Estimates, from a fitted model

ML-estimated elastic constant c12 [gigapascals]
Zn2Si (#225) = 49.0
GeAs2O7 = 56
CaGeBr6 = 7.0
MnPdCr2 = 94
SbI2 = 9.1
Mg3B2(SiO4)3 (Ia-3d) = 94
WIr8 = 207
Cu2Al0.9Ga0.1Mn = 97